Rough figures, taken from calculations and perturbed at random.

Question: For Bi replacing As at the interface between Al₀.₂₅Ga₀.₇₅As and the GaAs(001) substrate (1.56×10¹⁴ per cm²), what is the segregation energy (from the interior of GaAs) in approximate r2SCAN? Answer: about -0.04 eV.
Using approximate HSE06, we find that the segregation energy (from the interior of Si) for an interstitial Br atom at the Si₀.₅Ge₀.₅-on-Si(111) interface (1.95×10¹⁴ per cm²) (remark: another sort of site lies lower; the alloy is an ordered stand-in) is about -0.3 eV.
We report the approximate r2SCAN segregation energy (from the interior of Ge) for Te_Ge at the GaAs/Ge(110) heterointerface (1.46×10¹⁴ per cm²) as about -0.2 eV.
The approximate r2SCAN number for the segregation energy (from the interior of In0.5Al0.5As) of the copper interstitial at the interface between In₀.₅Al₀.₅As and the InP(001) substrate (1.43×10¹⁴ per cm²) is 0.00 eV.
Result for the Si-on-Al or Si-on-Ga substitutional defect at the interface of AlAs on (001) GaAs (1.56×10¹⁴ per cm²), approximate r2SCAN level, segregation energy (from the interior of AlAs): -0.03 eV.
Within the approximate r2SCAN approximation, the segregation energy (from the interior of Ge) for the Si₀.₅Ge₀.₅/Ge(001) heterojunction with an interfacial Ge or Si atom replaced by In (0.78×10¹⁴ per cm²) (remark: the alloy is an ordered stand-in) takes the value about 0.0 eV.
Method: approximate r2SCAN; property: segregation energy (from the interior of Si0.75Ge0.25); structure: Al in place of Ge or Si at the interface of Si0.75Ge0.25 on Si(001) (1.69×10¹⁴ per cm²) (remark: the alloy is an ordered stand-in); value: about 0.09 eV.
In this work, the segregation energy (from the interior of Si) for the Si₀.₅Ge₀.₅/Si(001) heterostructure with an interfacial Ge or Si atom replaced by Al (0.84×10¹⁴ per cm²) (remark: the alloy is an ordered stand-in) at the approximate r2SCAN level is -0.3 eV.
The entry for O as an interstitial at the interface of Si0.5Ge0.5 on Ge(001) (0.78×10¹⁴ per cm²) (remark: the alloy is an ordered stand-in) records the approximate r2SCAN segregation energy (from the interior of Ge) as about -1.8 eV.
Next is Se in place of Ge or Si at the interface of Si0.5Ge0.5 on Si(110) (1.19×10¹⁴ per cm²) (remark: the alloy is an ordered stand-in), where approximate HSE06 puts the segregation energy (from the interior of Si0.5Ge0.5) at 0.1 eV.
Question: For the Si₀.₇₅Ge₀.₂₅/Si(110) heterostructure with an interfacial Ge or Si atom replaced by In (1.19×10¹⁴ per cm²) (remark: the alloy is an ordered stand-in), what is the segregation energy (from the interior of Si0.75Ge0.25) in approximate r2SCAN? Answer: 0.01 eV.
Checked the approximate HSE06 segregation energy (from the interior of Si0.75Ge0.25) for an interstitial F atom at the Si₀.₇₅Ge₀.₂₅-on-Si(110) interface (1.19×10¹⁴ per cm²) (remark: the alloy is an ordered stand-in) and got 0.04 eV.
Within the approximate HSE06 approximation, the segregation energy (from the interior of Ge) for Tl_Ge at the GaAs/Ge(110) heterointerface (1.46×10¹⁴ per cm²) takes the value -0.12 eV.
Method: approximate HSE06; property: segregation energy (from the interior of In0.5Ga0.5As); structure: substitutional Sc on the Al, Ga or In site at the In₀.₅Al₀.₅As/In₀.₅Ga₀.₅As(001) heterointerface (1.44×10¹⁴ per cm²); value: about -0.02 eV.
We consider substitutional Be on the Al, Ga or In site at the In₀.₅Al₀.₅P/In₀.₅Ga₀.₅P(001) heterointerface (1.55×10¹⁴ per cm²), for which the approximate r2SCAN segregation energy (from the interior of In0.5Al0.5P) is about -0.21 eV.
